Surrogate-model predictions (not first-principles results)

We ran ML-r2SCAN on Mg₂Rh₂B in P1̄, no. 2 and found that its lowest plasma frequency is 3.17 eV.

When RhN₅ in Cmmm, no. 65 is calculated with ML-r2SCAN, the lowest plasma frequency is 1.17 eV.